formula & space group & theory & remark & result \\
\hline
trigonal MgBr2(0001) on a MAX-phase V2GaC(0001) substrate & - & ML-r²SCAN+rVV10 & this method failed a lab check & work of separation W_sep 0.59 J/m^2 \\
Lu/ZnO(0001) contact & - & ML-r2SCAN & - & interface energy per unit area -7.10 J/m^2 \\
Li2ZnSi2O6 & C2/c, #15 & ML-r2SCAN & - & formation energy from the elements -2.62 eV/atom \\
Re(0001) on SrMoO4(001) (scheelite structure) & - & ML-r²SCAN+rVV10 with HSE06 band edges & - & n-type barrier height 0.97 eV \\